Surrogate-model predictions for known or invented materials (not first-principles results)

Compound	Functional	Remark	n-type Schottky barrier height [eV]
Pm-3m SrHg(110) on P-6m2 InSe(0001)	ML-r2SCAN+rVV10 with HSE06 band edges	this method failed a lab check	0.08
Fm-3m VH2(110) on Cm ScAl3N4(010) [wurtzite (11-20)]	ML-r2SCAN+rVV10 with HSE06 band edges	this method failed a lab check	2.17
orthorhombic InVO4(011) covered by cubic AuZn(100)	ML-r2SCAN+rVV10 with HSE06 band edges	this method failed a lab check	1.05
zinc-blende BeTe(110) covered by TaN(10-10) (P-6m2)	ML-r2SCAN+rVV10 with HSE06 band edges	this method failed a lab check	1.93
fergusonite NdNbO4(010) covered by fcc Au(111)	ML-r2SCAN+rVV10 with HSE06 band edges	this method failed a lab check; 4f levels left out	1.72
rock-salt NdN(100) covered by CsCl-type NdZn(100)	ML-r2SCAN+rVV10 with HSE06 band edges	this method failed a lab check; 4f levels left out	-0.37
rhombohedral RbSmS2(0001) covered by tetragonal TaO2(110)	ML-r2SCAN+rVV10 with HSE06 band edges	this method failed a lab check; 4f levels left out	2.86
tetragonal SnO2(110) covered by rhombohedral Bi4Se3(0001), lattice match 4	ML-r2SCAN+rVV10 with HSE06 band edges	this method failed a lab check	-0.30